ML estimates for possibly hypothetical materials (not first-principles results).

ML-HSE06 with spin–orbit coupling run on junction between InP₀.₇₅As₀.₂₅ and AlAs, (001) orientation, at the in-plane lattice constant of InP (remark: this method failed a lab check) finished: valence band offset ΔEv (positive if lower in AlAs) = 0.10 eV
ML-HSE06 with spin–orbit coupling run on junction between Ga₀.₆₈₇₅In₀.₃₁₂₅As and MgTe₀.₀₆₂₅Se₀.₉₃₇₅, (001) orientation, at the in-plane lattice constant of In₀.₃₇₅Al₀.₆₂₅As (remark: this method failed a lab check) finished: valence band offset ΔEv (positive if lower in MgSe₀.₉₃₇₅Te₀.₀₆₂₅) = 1.49 eV